Calculated results with some random noise added

## zinc(II) oxide, Sn–S defect pair (Sn_Zn–S_O)
approximate HSE results
transition level above valence band (+2/0): 2.45 eV

## monoclinic ZrO2 (P21/c), La on Zr's site next to Si on Zr's site
approximate HSE results
remark: the host may rearrange around La_Zr–Si_Zr(+1); the host may rearrange around La_Zr–Si_Zr(+2)
transition level below conduction band (+2/+1): 5.38 eV

## silicon, O–H defect pair (O_i–H_i)
approximate HSE results
binding energy (positive if they attract) (H_i(+1) + O_i(0) → H_i–O_i(+1)): -0.08 eV

## β-Ga2O3 (C2/m), Li on Ga's site next to a vacancy of O
approximate HSE results
transition level above valence band (+2/+1): 0.63 eV

## aluminum nitride, Y–Be defect pair (Y_Al–Be_Al)
approximate HSE results
binding energy (positive if they attract) (between neutral defects): 0.29 eV

## monoclinic HfO2 (P21/c), Mg on Hf's site next to Si on Hf's site
approximate HSE results
remark: some electrons of Mg_Hf–Si_Hf(-3) may be the host's own
transition level above valence band (-2/-3): 5.55 eV

## germanium, vacancy–S defect pair (V_Ge–S_Ge)
approximate HSE results
transition level above valence band (-1/-2): 0.3 eV

## 4H-silicon carbide, substitutional B on the C site
approximate HSE results
transition level above valence band (+1/0): 0.16 eV

## La2O3 (P-3m1), S migration by the vacancy mechanism, hexagonal, on O's site, paired with a vacancy of O, charge 0
approximate r²SCAN results
remark: At the highest saddle the closed shell isn't the lowest electronic state; In r2SCAN a state with 2 unpaired electrons is lower at the lowest form or the saddle, and no path was calculated in it
migration barrier (within the (0 0 1) plane): 2.66 eV

## indium(III) phosphide, diffusion of the N_P-V_P complex, q = -1
approximate HSE results
migration barrier (in all three dimensions): 2.23 eV

## gallium(III) nitride, F–B defect pair (F_N–B_Ga)
approximate HSE results
binding energy (positive if they attract) (Fermi level at the conduction band's bottom): 1.12 eV

## NiSi (Pnma), Cu migration by the vacancy mechanism, orthorhombic, on Ni's site, paired with a vacancy of Ni
approximate r²SCAN results
migration barrier (along [0 1 0]): 2.39 eV

## α-quartz SiO2 (P3221), As on Si's site
approximate HSE results
transition level above valence band (+1/-1): 4.83 eV

## cubic calcium fluoride, vacancy–Na defect pair (V_F–Na_Ca)
approximate HSE results
binding energy (positive if they attract) (Na_Ca(-1) + v_F(0) → Na_Ca–v_F(-1)): -0.08 eV

## SnO (P4/nmm), Ag migration by the interstitial mechanism, tetragonal, charge +1
approximate r²SCAN results
migration barrier (within the (0 0 1) plane): 0.45 eV

## 2H-WSe2 (P63/mmc), Ta on W's site next to interstitial H
approximate HSE results
binding energy (positive if they attract) (between neutral defects): 2.07 eV

## gallium(III) arsenide, Sn_i migration, q = +2
approximate r²SCAN results
migration barrier (in all three dimensions): 1.5 eV

## hcp titanium, diffusion of the Ga_Ti-V_Ti complex
approximate r²SCAN results
migration barrier (within the (0 0 1) plane): 0.84 eV

## 2H-molybdenum(IV) sulfide, H–Cl defect pair (H_i–Cl_S)
approximate HSE results
transition level below conduction band (+2/0): 0.6 eV

## gallium(III) phosphide, vacancy–Te defect pair (V_Ga–Te_P)
approximate HSE results
remark: v_Ga can rearrange into a lower defect
binding energy (positive if they attract) (Te_P(+1) + v_Ga(0) → Te_P–v_Ga(+1)): 1.01 eV

## zircon-type hafnium orthosilicate, Si–Al defect pair (Si_Hf–Al_Si)
approximate HSE results
remark: Al_Si–Si_Hf can rearrange into a lower defect
transition level above valence band (-1/-2): 5.55 eV

## HfZrO4 (Pc), C on O's site next to C on O's site, an ordered alloy
approximate HSE results
remark: a level of C_O–C_O may be missing
transition level above valence band (+4/+2): 2.12 eV

## C-type yttrium(III) oxide, Ge–Al defect pair (Ge_Y–Al_Y)
approximate HSE results
transition level above valence band (+2/+1): 0.51 eV

## anatase titania, diffusion of the S_O-V_O complex, q = +2
approximate r²SCAN results
migration barrier (in all three dimensions): 1.63 eV

## monoclinic IGZO (P2/m, monoclinic), O–Mg defect pair (O_i–Mg_Zn), ordered alloy phase
approximate HSE results
binding energy (positive if they attract) (Mg_Zn(0) + O_i(0) → Mg_Zn–O_i(0)): 0.28 eV

## gallium antimonide, Br_i migration, q = -1
approximate r²SCAN results
remark: In r2SCAN, at the highest saddle, a mostly filled level lies 0.26 eV above the host's conduction edge, so with that method's gap the defect may not hold this charge there
migration barrier (in all three dimensions): 0.59 eV

## h-boron nitride (P63/mmc, hexagonal), O–O defect pair (O_N–O_N)
approximate HSE results
remark: the host may rearrange around O_N–O_N(-2)
binding energy (positive if they attract) (O_N(-1) + O_N(-1) → O_N–O_N(-2)): 2.33 eV

## cadmium telluride, Na–In defect pair (Na_Cd–In_Cd)
approximate HSE results
binding energy (positive if they attract) (between neutral defects): 1.23 eV

## θ-aluminium oxide (C2/m, monoclinic), Si–Mg defect pair (Si_Al–Mg_Al)
approximate HSE results
binding energy (positive if they attract) (Mg_Al(0) + Si_Al(+1) → Mg_Al–Si_Al(+1)): 0.43 eV

## fluorite-type nickel disilicide, B_i migration
approximate r²SCAN results
migration barrier (at least along [1 0 0]): 0.33 eV

## cubic diamond (carbon), S–Mg defect pair (S_C–Mg_C)
approximate HSE results
transition level above valence band (+1/0): 1.04 eV

## YOF (R-3m), La migration by the vacancy mechanism, rhombohedral, on Y's site, paired with a vacancy of Y, charge -3
approximate HSE results
migration barrier (within the (0 0 1) plane): 3.54 eV